Estimates for ideal, clean interfaces

{"compound": "Pb (001)/Ni2B (112) stack", "method": "surrogate r²SCAN+rVV10", "remark": "this method has passed no lab check, and failed one on pairs that react", "work of interfacial separation per unit area [J/m^2]": 2.18}
{"compound": "film of fcc Co (111) on BaNbO3 (111)", "method": "surrogate r²SCAN+rVV10", "interface separation energy [J/m^2]": 3.15}
{"compound": "Cmcm YGe3(001) on C2221 BaNb2O6(010)", "method": "surrogate r²SCAN+rVV10", "remark": "this method failed a lab check: work of separation", "interface separation energy [J/m^2]": 0.88}
{"compound": "film of Nb (100) on Co2FeAl (110)", "method": "surrogate r²SCAN+rVV10", "interface separation energy [J/m^2]": 4.08}
{"compound": "Y (0001)/MoO2 (010) stack", "method": "surrogate r²SCAN+rVV10", "remark": "this method has passed no lab check, and failed one on pairs that react", "work of interfacial separation per unit area [J/m^2]": 3.68}
{"compound": "P4/mmm CuAu(110) on Im-3m Li(111)", "method": "surrogate r²SCAN+rVV10", "interface separation energy [J/m^2]": 2.39}
{"compound": "film of SnTe (100) on CaMg2Bi2 (10-11)", "method": "surrogate r²SCAN+rVV10", "interface separation energy [J/m^2]": 0.56}
{"compound": "Sr (111)/VSi2 (0001) stack", "method": "surrogate r²SCAN+rVV10", "remark": "this method has passed no lab check, and failed one on pairs that react", "work of interfacial separation per unit area [J/m^2]": 1.55}
{"compound": "film of Nb3Ge (111) on FePt (100)", "method": "surrogate r²SCAN+rVV10", "interface separation energy [J/m^2]": 4.76}
{"compound": "Sr (111)/diamond-type C (001) stack", "method": "surrogate r²SCAN+rVV10", "remark": "this method failed its lab check", "work of interfacial separation per unit area [J/m^2]": 1.99}
{"compound": "Hf(0001) on Sn-ended Ti2SnC(0001) (211 MAX structure)", "method": "surrogate r²SCAN+rVV10", "remark": "this method has passed no lab check, and failed one on pairs that react", "work of interfacial separation per unit area [J/m^2]": 3.43}
{"compound": "film of LaSb (100) on ZrB2 (0001)", "method": "surrogate r²SCAN+rVV10", "interface separation energy [J/m^2]": 2.26}
{"compound": "film of CuS (0001) on MgH2 (110)", "method": "surrogate r²SCAN+rVV10", "remark": "this method failed a lab check: work of separation", "interface separation energy [J/m^2]": 0.9}
{"compound": "P4/nmm LaOF(101) on Pm-3m BaZrO3(100)", "method": "surrogate r²SCAN+rVV10", "interface separation energy [J/m^2]": 1.22}
{"compound": "film of AcH2 (111) on InAs (110)", "method": "surrogate r²SCAN+rVV10", "remark": "this method failed a lab check: work of separation", "interface separation energy [J/m^2]": 1.17}
{"compound": "film of Ta2C (0001) on TiSe2 (0001)", "method": "surrogate r²SCAN+rVV10", "interface separation energy [J/m^2]": 2.33}
{"compound": "film of 6H SiC (0001)B on RbHoO2 (0001)", "method": "surrogate r²SCAN+rVV10", "interface separation energy [J/m^2]": 0.8}
{"compound": "film of BiAlO3 (11-20) on rhombohedral LaAlO3 (10-14)", "method": "surrogate r²SCAN+rVV10", "interface separation energy [J/m^2]": 3.67}
{"compound": "film of cubic C (111) on Si2N2O (010)", "method": "surrogate r²SCAN+rVV10", "interface separation energy [J/m^2]": 3.5}
{"compound": "Fm-3m Pt(111) on Pm-3n Mo3Ge(110)", "method": "surrogate r²SCAN+rVV10", "interface separation energy [J/m^2]": 5.47}
{"compound": "Im-3m Fe(111) on Cmcm TiSi2(010)", "method": "surrogate r²SCAN+rVV10", "interface separation energy [J/m^2]": 4.66}
{"compound": "film of MgH2 (110) on CaIr2P2 (0001)", "method": "surrogate r²SCAN+rVV10", "interface separation energy [J/m^2]": 1.27}
{"compound": "film of MoN (10-10) on ScPt (111)", "method": "surrogate r²SCAN+rVV10", "interface separation energy [J/m^2]": 2.89}
{"compound": "film of Ru (0001) on TbPO4 (100)", "method": "surrogate r²SCAN+rVV10", "remark": "this method failed a lab check: work of separation", "interface separation energy [J/m^2]": 1.01}
{"compound": "film of Y2BiO2 (001) on PtIn2 (111)", "method": "surrogate r²SCAN+rVV10", "interface separation energy [J/m^2]": 2.23}
{"compound": "film of BaO (100) on Rb2SnCl6 (110)", "method": "surrogate r²SCAN+rVV10", "interface separation energy [J/m^2]": 0.22}
{"compound": "film of CuBS2 (101) on Ba2ZnSb2 (010)", "method": "surrogate r²SCAN+rVV10", "interface separation energy [J/m^2]": 1.11}
{"compound": "Au (001)/Mo-terminated Mo3Si (001) stack", "method": "surrogate r²SCAN+rVV10", "remark": "this method has passed no lab check, and failed one on pairs that react", "work of interfacial separation per unit area [J/m^2]": 3.23}
{"compound": "film of ZrH2 (101) on Pt2Ge3 (001)", "method": "surrogate r²SCAN+rVV10", "interface separation energy [J/m^2]": 2.21}
{"compound": "film of Cr (100) on AlWO4 (20-1)", "method": "surrogate r²SCAN+rVV10", "remark": "this method failed a lab check: work of separation", "interface separation energy [J/m^2]": 1.46}
{"compound": "film of V6Si5 (110) on monoclinic MoO2 (100)", "method": "surrogate r²SCAN+rVV10", "interface separation energy [J/m^2]": 2.09}
{"compound": "film of Cs (110) on LaCu2 (0001)", "method": "surrogate r²SCAN+rVV10", "interface separation energy [J/m^2]": 0.9}